Estimated by a model fitted to DFT

We ran ML-r2SCAN+rVV10 on cubic NaCl(110) on a monoclinic Sr2B2O5(100) substrate and found that its work of separation is 0.45 J/m².
We ran ML-r2SCAN+rVV10 on the AgMg(110)–Sr-terminated orthorhombic perovskite-type SrHfO3(101) interface (remark: this method failed a lab check: a work of adhesion's change between two substrates) and found that its work of separation is 0.74 J/m².